These notes report only estimates from a machine-learned model of what the named methods would give, not calculations or measurements. Some random noise has been added.

Evaluating the interstitial detachment energy (cost of moving the added interstitial far from the cluster, all species neutral) for the Zn interstitial bound to a vacant site bordered by two Ga in substitutional positions in silicon with estimated HSE06 gives 4.06 eV.
Result for the Al interstitial bound to a cluster of four Se substituted next to a vacancy in Ge (remark: all defects neutral), estimated HSE06 level, incremental interstitial binding energy: 1.80 eV.
[estimated HSE06] The neutral-interstitial binding energy for an extra Na atom between lattice sites added to the vacancy-dopant cluster BeV in germanium is 2.10 eV.
Note that the estimated HSE06 association energy (energy released on pairing, with all species neutral) for the first-neighbour pair formed by the Cr_i defect and one Cu atom in an interstitial position in germanium is about 0.7 eV.
Estimated binding energy (cost of moving the two defects far apart, all species neutral) for the first-neighbour pair formed by Pd at a site normally held by Si and Bi occupying one Si site in SiGe, ordered as zinc blende (the real alloy is random) (estimated HSE06): about 1.3 eV.
This section concerns the first-neighbour pair formed by one W atom in an interstitial position and one Pd atom in an interstitial position in Ge (Fd-3m) (remark: all defects neutral), whose pairwise binding energy in estimated HSE06 is 0.7 eV.
In the case of a defect pair in SiGe (F-43m) with N occupying one Si site next to the Na_i defect, the pair stabilization energy (energy saved by combining two neutral defects into a neutral complex) from estimated HSE06 is 1.28 eV.
For a single Ta atom replacing Si adjacent to a single Sb atom replacing Si in silicon, the estimated HSE06 complex binding energy (sum of the two neutral formation energies minus that of the neutral pair) is 1.16 eV.
This section concerns a substitutional Cl atom and Li at a site normally held by Ge on neighbouring sites in germanium (remark: all defects neutral), whose defect-pair binding energy in estimated HSE06 is 2.2 eV.
Result for the centre in SiGe, ordered as zinc blende (the real alloy is random) resulting from the capture of the Pd interstitial by an empty Si lattice site, estimated HSE06 level, complex binding energy (sum of the two neutral formation energies minus that of the neutral pair): about 3.1 eV.
According to estimated HSE06, the interstitial trapping energy for the complex formed when a single S interstitial joins a single Sb2V defect in Si (remark: all defects neutral) equals 3.1 eV.
Estimated HSE06 puts the incremental interstitial binding energy for an extra Li atom between lattice sites trapped by a single Be4V defect in germanium (remark: all defects neutral) at 1.4 eV.
The value we adopt for the estimated HSE06 pairwise binding energy of the first-neighbour pair formed by Sb on the Si sublattice and Sc occupying one Ge site in SiGe, ordered as zinc blende (the real alloy is random) (remark: all defects neutral) is about 2.2 eV.
For a system consisting of interstitial Ru next to substitutional F in silicon, the estimated HSE06 neutral binding energy (referenced to the two isolated neutral defects, positive if pairing is favoured) is 3.00 eV.
Using estimated HSE06, we find that the stepwise interstitial binding energy for a vacancy whose nearest neighbours include four As in germanium after capturing a single Mo interstitial (remark: all defects neutral) is 1.9 eV.
Property: neutral-interstitial binding energy; system: one Co atom in an interstitial position bound to a vacant site bordered by three As in substitutional positions in germanium; estimated HSE06 value: 3.33 eV.
Estimated HSE06 pair binding energy for Si containing a single Nb interstitial and Cr at an interstitial site as nearest neighbours (remark: all defects neutral): 1.1 eV.
